Zr(0001) on ZnO(10−10) (wurtzite structure); ML-r²SCAN+rVV10 with HSE06 band edges; electron barrier: -0.3 eV